Fm-3m DyH2(111) on P-3m1 Pr2O2S(0001), fit 2
functional: ML-r2SCAN+rVV10
remark: this method failed a lab check
W_sep: 1.14 J m-2

tetragonal V-Pt-Au compound V4Pt5Au (P4/mmm, No. 123), (211) surface plane
functional: ML-RPBE
work function Φ: 4.52 eV